Estimated by a model fitted to DFT

| Compound | Symmetry | System | Method | Migration barrier [eV] |
|---|---|---|---|---|
| SiC | F-43m | Hf_C with a neighbouring V_C in the -1 charge state, 3C | surrogate HSE06 | 4.82 |